Calculated results with some random noise added

When Mg on Ga's site next to a vacancy of Ga in beta-Ga2O3 (C2/m) is calculated with approximate HSE06 (remark: Mg_Ga–v_Ga(-3) may not be converged; Mg_Ga–v_Ga can rearrange into a lower defect; the host may rearrange around v_Ga(-2); v_Ga can rearrange into a lower defect), the association energy ((Mg$_\text{Ga}$-V$_\text{Ga}$) (q = -3) from Mg$_\text{Ga}$ (q = -1) + V$_\text{Ga}$ (q = -2), > 0 is attractive) is -0.65 eV.
When C replacing S next to Ta replacing Mo (C$_\text{S}$–Ta$_\text{Mo}$) in 2H-molybdenum disulfide (P6$_3$/mmc) is calculated with approximate HSE06, the association energy (neutral defects, > 0 is attractive) is -0.25 eV.